Estimated by a model fitted to DFT

formula  functional  remark  ideal work of separation [J m⁻²]
Pm-3m HoTl(100) on R-3m GeSb2Te4(0001)  surrogate r²SCAN+rVV10  this method failed a lab check: work of separation  2.17
I4/m Zr5Te4(100) on Pnma LaGaO3(100)  surrogate r²SCAN+rVV10  this method failed a lab check: work of separation  0.97
film of cubic Pd₁₃Te₃(111) on hexagonal ZrNi₃(0001)  surrogate r²SCAN+rVV10  -  3.62
film of cubic YIr₂(110) on half-Heusler ZrCoBi(110)  surrogate r²SCAN+rVV10  this method failed a lab check: work of separation  3.28
film of bcc Li(110) on pyrochlore Bi₂Ir₂O₇(110)  surrogate r²SCAN+rVV10  -  2.96
Fd-3m Bi2Ru2O7(111) on Cc Ga2S3(010)  surrogate r²SCAN+rVV10  this method failed a lab check: work of separation  0.87
film of tetragonal SrO₂(001) on ferroelectric orthorhombic ZrO₂(100)  surrogate r²SCAN+rVV10  -  1.18
Pnnm Pd2B(101) on R-3c Fe2O3(0001)  surrogate r²SCAN+rVV10  this method failed a lab check: work of separation  1.41